All results below come from a machine-learned surrogate that estimates what the named method would give; none is a calculation or measurement. Some random noise has been added.

Evaluating the binding energy of the complex (neutral pair from neutral constituents, positive = bound) for the ($\mathrm{V_{C}}$ + $\mathrm{W_{Si}}$) complex in 4H-SiC with surrogate HSE06 gives about 3.2 eV.
The value we adopt for the surrogate HSE06 binding energy (positive if they attract) (between neutral defects) of a pair made of phosphorus at the oxygen position and interstitial silver in tetragonal strontium titanium oxide is 3.0 eV.
Surrogate HSE06 | substitutional nitrogen on the S site adjacent to an extra palladium atom on the monolayer in monolayer WS2 | pairing energy (isolated neutral defects minus neutral pair, positive if bound) | 2.4 eV
In surrogate HSE06, the E_bind (neutral defects, positive if bound) associated with the complex formed by the oxygen interstitial and a substitutional zirconium impurity at the cadmium site in cubic cadmium(II) telluride is 3.65 eV.
The predicted pair binding energy (neutral charge states, negative if unbound) for boron substituting for W next to an adsorbed niobium atom in monolayer WSe2, using surrogate HSE06, is 4.9 eV.
The surrogate HSE06 data give the Eb for neutral defects (energy released on pairing) for Na_{i}-Zn_{i} in zincblende AlAs as 1.02 eV.
The pair binding energy (neutral pair from neutral constituents, positive = bound) obtained with surrogate HSE06 for the antimony–niobium complex (Sb_O–Nb_Al) in theta-Al2O3 is 4.0 eV.
According to surrogate HSE06, the Eb for neutral pair from neutral constituents (energy cost of separating the pair) for Be on Hf's site next to H on O's site in HfSiO4 (I41/amd) equals 2.7 eV.
Using surrogate HSE06, we find that the binding energy (positive if they attract) (between neutral defects) for the complex formed by an oxygen monovacancy and a tantalum interstitial defect in rutile (titania) is -0.8 eV.
Using surrogate HSE06, we find that the complex binding energy (> 0 is attractive) for neutral pair from neutral constituents for a C–Zr defect pair (C_i–Zr_W) in tungstenite (WS2) (#194) is about 1.29 eV.
For a vacancy of S next to Ti on W's site in 2H-WS2 (P63/mmc), surrogate HSE06 gives the binding energy (neutral defects, positive means attraction) as 0.5 eV.
In the surrogate HSE06 description of B(i)–F(i) in C-type yttrium oxide, the binding energy of the complex for neutral pair from neutral constituents (energy cost of separating the pair) is about 4.29 eV.
